Machine-learning estimates for possibly hypothetical materials:

1. triclinic strontium hexafluorogermanate (P1): ML-r2SCAN+U shifted to the HSE06 gap limiting efficiency of a 0.5-micrometre-thick solar cell based on the direct absorption spectrum 0.0 %
2. trigonal KRhTeO6 (P312): ML-r2SCAN shifted to the HSE06 gap limiting efficiency of a 0.5-micrometre-thick solar cell based on the direct absorption spectrum 24.5 %
3. trigonal KCdBe2(LuO3)2F (P-31c): ML-r2SCAN shifted to the HSE06 gap limiting efficiency of a 0.5-micrometre-thick solar cell based on the direct absorption spectrum 0.0 %
4. C12H9Cl4P2O2 (P-1): ML-r2SCAN+rVV10 shifted to the HSE06 gap limiting efficiency of a 0.5-micrometre-thick solar cell based on the direct absorption spectrum 0.2 %
5. cubic Pb2Tb2O7 (Fd-3m): ML-r2SCAN shifted to the HSE06 gap limiting efficiency of a 0.5-micrometre-thick solar cell based on the direct absorption spectrum 6.1 %
6. Ga2GeTe6 (C2/c): ML-r2SCAN+rVV10 shifted to the HSE06 gap limiting efficiency of a 0.5-micrometre-thick solar cell based on the direct absorption spectrum 28.2 %
7. rhombohedral rubidium metaborate (R-3c): ML-r2SCAN shifted to the HSE06 gap limiting efficiency of a 0.5-micrometre-thick solar cell based on the direct absorption spectrum 0.0 %
8. tetragonal Y2O2FBr (P4mm): ML-r2SCAN+rVV10 shifted to the HSE06 gap limiting efficiency of a 0.5-micrometre-thick solar cell based on the direct absorption spectrum 0.0 %
9. monoclinic Fe2(TeO4)3 (P2_1/c): ML-r2SCAN+U shifted to the HSE06 gap limiting efficiency of a 0.5-micrometre-thick solar cell based on the direct absorption spectrum 1.2 %
10. triclinic C11H14ClN3O2Se (P-1): ML-r2SCAN+rVV10 shifted to the HSE06 gap limiting efficiency of a 0.5-micrometre-thick solar cell based on the direct absorption spectrum 1.2 %
11. cubic ordered CsSr0.5Ca0.5Br3 (Fm-3m): ML-r2SCAN+rVV10 shifted to the HSE06 gap limiting efficiency of a 0.5-micrometre-thick solar cell based on the direct absorption spectrum 0.0 %
12. triclinic NaTlCo2Br8 (P-1): ML-r2SCAN+U+rVV10 shifted to the HSE06 gap limiting efficiency of a 0.5-micrometre-thick solar cell based on the direct absorption spectrum 27.9 %